Machine-learning estimates, not calculations

hexagonal Sc5Si3(0001) on a cubic AlP(111)A substrate
functional: surrogate r2SCAN+rVV10
remark: this method failed a lab check: work of separation
work of separation: 2.44 J/m²

tetragonal SrAu2O4(110) on a trigonal BaMg2Bi2(0001) substrate
functional: surrogate r2SCAN+rVV10
work of separation: 2.87 J/m²